NbAlGaFe<sub>3</sub> (space group P1) was studied in ML-r2SCAN, where its bulk modulus B<sub>0</sub> equals 140 GPa.

YFe<sub>4</sub>P<sub>12</sub> (space group Im-3) was studied in ML-r2SCAN, where its bulk modulus B<sub>0</sub> equals 169 GPa.